These calculated values have been blurred a little, so none is exact.

Entry for C on O's site next to interstitial H in alpha-Al2O3 (R-3c) (remark: the host may rearrange around C_O–H_i(-3)): approximate HSE metastable transition level below conduction band (-2/-3) = 3.80 eV.
When a complex of tantalum at the hafnium position and aluminum at the hafnium position in polar orthorhombic HfO2 (Pca21) (remark: some electrons of Al_Hf–Ta_Hf(-4) may be the host's own; Al_Hf–Ta_Hf(-4) may not be converged; some electrons of Al_Hf–Ta_Hf(-5) may be the host's own; Al_Hf–Ta_Hf(-5) may not be converged) is treated with approximate r²SCAN, the transition level above valence band (-4/-5) is about 4.70 eV.
Approximate HSE predicts the migration barrier (within the (0 0 1) plane) for migration of the fluorine interstitial in tetragonal ordered In0.5Ga0.5As (P-4m2, ordered zinc-blende, -1 charge state) (remark: The lowest form's or the saddle's largest moves, in the smaller cell and then in HSE06, add up to over 0.8 Å, so HSE06's value is less sure) to be 0.6 eV.
Approximate HSE puts the migration barrier (within the (0 0 1) plane) for migration of the arsenic interstitial in tetragonal SnO (P4/nmm, tetragonal, -1 charge state) at about 0.9 eV.
If approximate PBE0 is used for a complex of a gallium vacancy and indium at the gallium position in monoclinic Ga2O3 (remark: In_Ga–v_Ga can rearrange into a lower defect), the resulting transition level above valence band (-1/-2) is 2.9 eV.
The approximate HSE transition level above valence band (0/-1) for Sc on Al's site next to Zr on Al's site in wurtzite AlN (P63mc) is about 5.1 eV.
[approximate r2SCAN+rVV10 with HSE06 band edges] The electron barrier from the lower sheet into the upper for MoSeS on In2Se3-oct is 1.50 eV.
The approximate HSE functional places the binding energy (positive if they attract) (Cd_Ga(-1) + Zn_Ga(-1) + h⁺ → Cd_Ga–Zn_Ga(-1)) for Cd on Ga's site next to Zn on Ga's site in zinc-blende GaP (F-43m) at 0.1 eV.
